Machine-learning estimates, not calculations

| Formula | Symmetry | System | Theory | Result |
|---|---|---|---|---|
| monoclinic HfO2 | P21/c | Sc_Hf-Co_i complex | estimated HSE06 | fixed-charge binding energy (q = +2) 1.16 eV |
| α-quartz SiO2 | P3221 | As on Si's site next to interstitial Li | ML-predicted HSE06 | pair binding energy at total charge +1 0.31 eV |
| monoclinic ZrO2 | P21/c | As_O-Ga_Zr pair | ML-estimated HSE06 | binding energy when E_F lies at the host's own trapped hole's level 1.97 eV |
| 2H-MoS2 | - | Mg_Mo-Se_S pair | ML-HSE06 | binding energy with the Fermi level at the valence band's top 0.31 eV |
| fluorite CaF2 | - | first-neighbour pair formed by a vacancy left by a missing Ca atom and the Mn-on-Ca substitution | surrogate HSE06 | binding energy (Fermi level at mid-gap) 0.16 eV |
| diamond | - | Sn on C's site next to interstitial F | ML-estimated HSE06 | binding energy (positive if they attract) (Sn_C(0) + F_i(-1) → Sn_C–F_i(-1)) 0.04 eV |
| anatase TiO2 | I41/amd | Sc_Ti-H_i pair | estimated HSE06 | fixed-charge binding energy for Sc_Ti(-1) + H_i(+1) → Sc_Ti–H_i(0) 0.1 eV |
| bixbyite indium oxide | - | interstitial Cu atom next to an interstitial vanadium atom | ML-hybrid DFT (HSE06) | pairing energy (($\mathrm{Cu_{i}}$-$\mathrm{vanadium_{i}}$) (q = 0) formed from $\mathrm{Cu_{i}}$ (q = +1) + $\mathrm{vanadium_{i}}$ (q = +1) + 2 e⁻, energy released on pairing) 0.39 eV |
| rhombohedral LaAlO3 | R-3c | C in place of one O atom beside Ba at a La site | ML-predicted HSE06 | pair binding energy at total charge +1 0.63 eV |
| diamond cubic Si | Fd-3m | Se on Si's site next to interstitial vanadium (V, which isn't a vacancy) | ML-estimated DFT-HSE06 | binding energy (positive means attraction) for p-type limit, EF = Ev -0.53 eV |
| tetragonal SrTiO3 | - | one Cr atom in an interstitial position and an extra F atom between lattice sites side by side | ML-estimated HSE06 | binding energy in the neutral charge state 2.7 eV |
| zinc-blende GaSb | - | Cl at a Sb site paired with an extra, interstitial Li atom | ML-HSE06 | binding energy (positive if they attract) (between neutral defects) 0.39 eV |
| beta-Ga2O3 | C2/m | Be-on-Ga substitution in the first coordination shell of O on the Ga sublattice | surrogate HSE06 | binding energy (positive if they attract) (between neutral defects) 2.21 eV |
| β-Si3N4 | - | nearest-neighbor pair of a P atom occupying a Si site and P at a N site | ML-estimated HSE06 | binding energy (attraction positive) for P_N(0) + P_Si(-3) → P_N–P_Si(-3) 1.76 eV |
| theta-Al2O3 | C2/m | interstitial Cu atom in the first coordination shell of a single Cl atom replacing O | ML-HSE06 | binding energy (positive if they attract) (Cl_O(+1) + Cu_i(+2) → Cl_O–Cu_i(+3)) -0.79 eV |
| w-AlN | - | arsenic on the nitrogen site paired with a manganese atom occupying an aluminum site | estimated HSE06 | reaction energy gain for As_N(+1) + Mn_Al(+1) → As_N–Mn_Al(+2) 1.31 eV |
| sinoite (Si2N2O) | - | extra, interstitial Li atom beside N in place of one O atom | ML-HSE06 | binding energy (positive if they attract) (N_O(-1) + Li_i(+1) → N_O–Li_i(0)) 1.3 eV |
| 3C-SiC | - | single F atom replacing C paired with Zr on the C sublattice at nearest-neighbour distance | ML-predicted HSE06 | defect-pair binding energy for F_C(+1) + Zr_C(+1) → F_C–Zr_C(+2) 1.5 eV |
| HfZrO4 | Pc | I_O-Ta_Zr complex, an ordered alloy | estimated HSE06 | E_B (neutral) 0.91 eV |
| zinc-blende GaP | - | Si on Ga's site next to interstitial Ni | ML-estimated HSE06 | stabilization energy of the pair in Si_Ga(+1) + Ni_i(0) → Si_Ga–Ni_i(+1) 0.09 eV |
| cubic Sc2O3 | - | P_O-Cu_i complex | surrogate HSE06 | binding energy for P_O(+5) + Cu_i(+1) → P_O–Cu_i(+6) -0.35 eV |
| zinc-blende CdTe | - | Cl on Te's site next to interstitial Cu | ML-estimated HSE06 | complex binding energy, Cl_Te(+1) + Cu_i(+1) + 2 e⁻ → Cl_Te–Cu_i(0) 0.14 eV |
| zinc-blende GaAs | - | F at an As site paired with an extra, interstitial F atom | ML-predicted HSE06 | binding energy (positive if they attract) (Fermi level at mid-gap) 2.09 eV |
| diamond-cubic Ge | Fd-3m | complex of C replacing a Ge atom and Te on the Ge site | estimated HSE06 | complex binding energy for total charge +1 0.17 eV |
| wurtzite GaN | P63mc | vacancy of Ga next to interstitial Li | ML-estimated HSE06 | binding energy (positive if they attract) (between neutral defects) 3.62 eV |
| bulk 2H-WSe2 | - | nearest-neighbor pair of a Cr atom at an interstitial site and substitutional Nb on the W sublattice | surrogate HSE06 | binding energy (positive if they attract) (Nb_W(-1) + Cr_i(+1) → Nb_W–Cr_i(0)) 0.52 eV |
| zinc blende GeSi | F$\bar{4}$3m | Fe in an interstitial position complexed with vanadium on the Ge site, an ordered alloy | ML-estimated hybrid DFT (HSE06) | association energy (positive means attraction) for neutral pair from neutral constituents 1.35 eV |
| 2H-WS2 | - | Sb on W's site next to a vacancy of W | estimated HSE06 | fixed-charge binding energy (q = -3) -0.48 eV |
| zinc-blende InP | F-43m | complex of substitutional Be on the In sublattice and Na substituting for In | ML-estimated HSE06 | binding energy (positive if they attract) (Fermi level at mid-gap) -0.26 eV |
| CuAu-I ordered InGaAs2 | - | F_As-Li_i complex, an ordered alloy | ML-estimated HSE06 | equilibrium binding energy at mid-gap 0.04 eV |
| bulk hexagonal BN | - | complex of Sc occupying one B site and the Na interstitial at nearest-neighbour separation | ML-estimated HSE06 | complex binding energy for total charge -1 2.19 eV |
| zircon-type HfSiO4 | - | complex of the Zr-on-Hf substitution and one Ga atom in place of a host Hf atom at nearest-neighbour separation | ML-estimated HSE06 | equilibrium binding energy at the valence band's top 0.02 eV |